orthorhombic HoFeH₅ [Pnnm] / ML-r2SCAN with spin–orbit coupling / conduction spin splitting coefficient α 0.0000 eV Å
orthorhombic water [C222₁] / ML-r2SCAN with spin–orbit coupling / conduction spin splitting coefficient α 0.0036 eV Å
triclinic H₈C₈S₃BrNO₃ [P1̄] / ML-r2SCAN with spin–orbit coupling / conduction spin splitting coefficient α 0.0000 eV Å
tetragonal Cs₂K₄Te₃S₁₂ [I4/mmm] / ML-r2SCAN with spin–orbit coupling / conduction spin splitting coefficient α 0.0000 eV Å
trigonal RbY(SO₄)₂ [P3̄] / ML-r2SCAN with spin–orbit coupling / conduction spin splitting coefficient α 0.0000 eV Å
orthorhombic AgInSeS [I2₁2₁2₁] / ML-r2SCAN with spin–orbit coupling / conduction spin splitting coefficient α 0.0877 eV Å
orthorhombic Na₂Ta₂O₃F₆ [P2₁2₁2₁] / ML-r2SCAN with spin–orbit coupling / conduction spin splitting coefficient α 0.1449 eV Å
triclinic K₂HI [P1̄] / ML-r2SCAN with spin–orbit coupling / conduction spin splitting coefficient α 0.0000 eV Å
Cu2CdGeS4 [I-42m] / ML-r2SCAN with spin–orbit coupling / conduction spin splitting coefficient α 0.0966 eV Å
monoclinic Se₅UN₆ [C2/m] / ML-r2SCAN with spin–orbit coupling / conduction spin splitting coefficient α 0.0000 eV Å
triclinic barium pyrosulfate [P1̄] / ML-r2SCAN with spin–orbit coupling / conduction spin splitting coefficient α 0.0000 eV Å
orthorhombic Ta₂Mn₃S₈ [Pbam] / ML-r2SCAN with spin–orbit coupling / conduction spin splitting coefficient α 0.0000 eV Å
tetragonal Na₂Rb₂OI₂ [I4/mmm] / ML-r2SCAN with spin–orbit coupling / conduction spin splitting coefficient α 0.0000 eV Å
monoclinic C₅H₁₀N₂O [Cc] / ML-r2SCAN with spin–orbit coupling / conduction spin splitting coefficient α 0.0067 eV Å
MgPb4Se5 [Immm] / ML-r2SCAN with spin–orbit coupling / conduction spin splitting coefficient α 0.0000 eV Å
monoclinic C₄H₁₄Cl₂O₁₁S₂U [C2/c] / ML-r2SCAN with spin–orbit coupling / conduction spin splitting coefficient α 0.0000 eV Å
monoclinic Sr₂PtSnO₆ [C2] / ML-r2SCAN with spin–orbit coupling / conduction spin splitting coefficient α 0.1201 eV Å
monoclinic SrZnAgAs₂F₁₉ [P2/c] / ML-r2SCAN with spin–orbit coupling / conduction spin splitting coefficient α 0.0000 eV Å
triclinic C₁₃H₂₂Ge₂O [P1̄] / ML-r2SCAN with spin–orbit coupling / conduction spin splitting coefficient α 0.0000 eV Å
monoclinic Y₂MgTe₄ [C2/m] / ML-r2SCAN with spin–orbit coupling / conduction spin splitting coefficient α 0.0000 eV Å
tetragonal ScFeH₅ [I4/mmm] / ML-r2SCAN with spin–orbit coupling / conduction spin splitting coefficient α 0.0000 eV Å
monoclinic Sr₂HfF₈ [C2/m] / ML-r2SCAN with spin–orbit coupling / conduction spin splitting coefficient α 0.0000 eV Å
LiCdPS4 [I-4] / ML-r2SCAN with spin–orbit coupling / conduction spin splitting coefficient α 0.0573 eV Å
monoclinic S₅Cl₂O₁₈ [C2/c] / ML-r2SCAN with spin–orbit coupling / conduction spin splitting coefficient α 0.0000 eV Å